Approximate values from a learned model for real and hypothetical materials (not simulated directly).

We ran ML-r2SCAN+U+rVV10 on Ag2NiCoF7 in Imma and found that its CBM effective mass is 5.3 m0.
We ran ML-HSE06 hybrid DFT on the (100) surface of Er2Ge2O7 in C2/m (from the bulk band edges) (remark: 4f levels left out) and found that its valence band maximum below the vacuum level is 9.02 eV.
We ran ML-r2SCAN with HSE06 band edges on a Ta3B4 contact to GaN(000-1) (remark: this method failed a lab check) and found that its electron barrier height is 0.55 eV.
We ran ML-r2SCAN+D3 on amorphous Ge18Se68Te14 (remark: a learned potential made the glass) and found that its predicted band gap Eg excluding band-tail states is 1.52 eV.
We ran ML-HSE06 hybrid DFT on hexagonal Cu4SrTe3S2 in #190 and found that its predicted energy gap is 0.00 eV.
When amorphous Sb19Si10S33Te38 is calculated with an ML model of a learned potential, the mass density is 4.41 g/cc.
When Cu2MgSiSe4(110) grown on BaSiO3(001) is calculated with ML-r2SCAN+rVV10 with HSE06 band edges, the VBO (Cu2MgSiSe4 − BaSiO3) is 2.55 eV.
We ran ML-HSE06 on a learned potential's paths on Ga migration by the interstitial mechanism in InGaAs2 in P-4m2 (charge: 3, path: the easiest) and found that its migration barrier is 1.02 eV.
When a selenium-on-zinc antisite defect in monoclinic Zn2HgSe3 in #9 is calculated with ML-r2SCAN+rVV10 with HSE06 band edges (remark: further charges may be stable), the donor level (+/0) above Ev is 0.50 eV.
We ran ML-r2SCAN and r2SCAN+rVV10 on rhombohedral ZnGa2S4 (zinc thiogallate) in #166 and found that its ε(0) is 10.1.
We ran ML-HSE06 hybrid DFT on the (100) face of tetragonal Be2Mg3Se5 in #119 (from the bulk band edges) and found that its valence band maximum below the vacuum level is 6.41 eV.
We ran ML-r2SCAN+rVV10 on amorphous B68N32 (ρ = 2.877 g/cm³) (remark: a learned potential made the glass) and found that its energy of formation from the elements is -0.44 eV per atom.
When Ba migration by the interstitial mechanism in BaTa2O6 in Pbam (charge: 2, path: the easiest) is calculated with ML-HSE06 on a learned potential's paths, the migration barrier is 3.27 eV.
When the Ti2CCl2/1L-phosphorene contact is calculated with ML-r2SCAN+rVV10 with HSE06 band edges (remark: this method failed a lab check), the electron barrier height is 0.81 eV.
We ran ML-HSE06 on a learned potential's paths on V_{Zn} migration in cubic Zn7MgSe8 in #216 (ion charge: 2, path: the easiest) and found that its migration barrier is 1.17 eV.
When KTaO3/BiInO3, (001) orientation, at the in-plane lattice constant of KNb0.75Sb0.25O3 is calculated with an ML model of a dielectric-dependent hybrid+SOC (remark: this method failed a lab check), the CBO (BiInO3 − KTaO3) is 0.68 eV.